Estimates from a network trained on simulations for real and hypothetical materials.

Compound; Symmetry; System; Functional; Remark; Result
tetragonal Bi2 O2 Te1; #139; bismuth vacancy migration, ion charge: 3, path: the easiest; ML-HSE06 on a learned potential's paths; -; diffusion barrier 2.2 eV
GaAs0.5Sb0.5/Hg0.1875Zn0.5Mg0.3125S0.1875Te0.8125 on InAs(001); -; -; ML-HSE06+SOC; this method failed a lab check; VBM of GaAs₀.₅Sb₀.₅ relative to Hg₀.₁₈₇₅Zn₀.₅Mg₀.₃₁₂₅S₀.₁₈₇₅Te₀.₈₁₂₅ 0.7 eV
cubic Mg1 Se1; #225; As_{Se}; ML-DD-RSH-CAM; further charges may be stable; transition level ε(-1/0) measured from the VBM 1.2 eV
rhombohedral Ir1 Re5 Zr3(011̄5) surface; #148; -; ML-r2SCAN; -; surface formation energy 2.9 J m-2
Ag14Mg2Te9; P-1; -; ML-r2SCAN+rVV10; -; electron effective mass 0.11 m_0
P63mc BeO(11-20) on Pnma MgB4(101); -; -; ML-r2SCAN+rVV10; this method failed a lab check; W_sep 1.2 J m-2
NaLa2Si2; I4/mmm; Na migration by the vacancy mechanism, path: the easiest; ML-r2SCAN on a learned potential's paths; -; diffusion barrier 0.5 eV
W₂B(101) covered by Fe(110); -; -; ML-r2SCAN+rVV10; this method failed a lab check; W_sep 5.0 J m-2
Sc2Ni3Ge; R-3m; (10-17) surface; ML-LDA; -; E_vac − EF 3.9 eV
monoclinic Au1 Pd2 Pt3 Sb8 Te4(101̄) surface; #10; -; ML-r2SCAN+rVV10; -; surface formation energy 0.7 J m-2
rhombohedral In2 Ni3 Ti2; #166; -; ML-r2SCAN; -; shear modulus G 55 GPa
Pt3Sn(111) on Ni2Si(210) (Co2Si structure); -; -; ML-r2SCAN+rVV10; this method failed a lab check; W_sep 3.4 J m-2
tetragonal Ag2 Be1 Sn1 Te4; #82; -; ML-HSE06+D3; -; ΔEf -0.2 eV atom⁻¹
amorphous tantalum aluminum niobium oxide (Al/(Ta+Al+Nb) = 0.27, Nb/(Ta+Al+Nb) = 0.21); -; -; ML-r2SCAN; a learned potential made the glass; static relative permittivity εr 15
rhombohedral Lu1 Na1 Se2; #166; -; ML-r2SCAN; -; εs 13
amorphous SiO₂/HfO₂ interface modified by an oxide layer of 75 at.% Sr and 25 at.% Dy on a cation basis; -; -; ML-r2SCAN; "a learned potential made the glass; this method failed a lab check; the HfO2 is largely crystalline"; change in threshold voltage -1.00 V